Machine-learning estimates, not calculations

At the ML-estimated HSE06 level, Sc_Hf-F_i in orthorhombic HfO2 (Pca21, no. 29) shows a binding energy Eb (neutral pair from neutral constituents, energy cost of separating the pair) of 0.97 eV.

According to ML-HSE06, F_C-F_C in 4H-SiC (remark: shallow levels aren't counted) has a (+4/+2) CTL above the VBM of 0.7 eV.

According to ML-predicted HSE06, Ge_Zr-V_O in tetragonal ZrSiO4 (I41/amd, no. 141) has a binding energy Eb ((Ge_Zr-V_O)× from Ge_Zr× + V_O×, energy cost of separating the pair) of 1.33 eV.

At the ML-estimated HSE06 level, C_Zn-La_Zn in ZnO shows a binding energy Eb ((C_Zn-La_Zn)••• from C_Zn•• + La_Zn•, energy cost of separating the pair) of -0.33 eV.

At the estimated HSE06 level, Ge_Si-K_Si in quartz (SiO2) (P3221, no. 154) shows a binding energy Eb ((Ge_Si-K_Si)′ from Ge_Si× + K_Si′, energy cost of separating the pair) of 0.54 eV.

At the surrogate HSE06 level, Cu_La-S_O in hexagonal La2O3 (P-3m1, no. 164) shows a binding energy Eb ((Cu_La-S_O)•••• from Cu_La× + S_O••••, energy cost of separating the pair) of 3.57 eV.

According to surrogate HSE06, Co_i-Si_i in Si has a binding energy Eb (neutral pair from neutral constituents, energy cost of separating the pair) of 1.56 eV.

At the surrogate HSE06 level, F_O-Te_O in tetragonal rutile SnO2 (remark: shallow levels aren't counted) shows a (+3/+1) CTL above the VBM of 0.85 eV.

At the ML-predicted HSE06 level, Na_Hf-Zn_Zr in monoclinic ordered Hf0.5Zr0.5O2 (Pc, no. 7) (an ordered alloy) (remark: shallow levels aren't counted) shows a (-2/-3) CTL above the VBM of 1.66 eV.

At the surrogate HSE06 level, C_Ge-Na_Ge in Ge (remark: shallow levels aren't counted) shows a (-1/-2) CTL above the VBM of 0.49 eV.

At the ML-estimated r²SCAN level, vanadium diffusing interstitially in cuprite Cu2O (Pn-3m, no. 224) (1+ charge state) shows a migration barrier of 0.71 eV.

At the surrogate HSE06 level, Fe on Al's site next to interstitial Cu in alpha-Al2O3 (R-3c) (remark: shallow levels aren't counted) shows a (0/-1) CTL above the VBM of 6.66 eV.

According to ML-estimated HSE06, As_O-I_O in MgO has a binding energy Eb (Fermi energy at the valence band edge, energy cost of separating the pair) of -1.45 eV.

At the ML-HSE06 level, C on O's site next to interstitial K in monoclinic ZrO2 (P21/c) shows a binding energy Eb ((C_O-K_i)•••• from C_O••• + K_i•, energy cost of separating the pair) of -0.31 eV.

At the ML-predicted HSE06 level, migration of the N_As–V_As pair in AlAs (1- charge state) shows a migration barrier of 2.6 eV.

According to surrogate HSE06, Si_Ga-Co_i in GaN has a binding energy Eb ((Si_Ga-Co_i)× from Si_Ga• + Co_i• + 2 e⁻, energy cost of separating the pair) of -0.5 eV.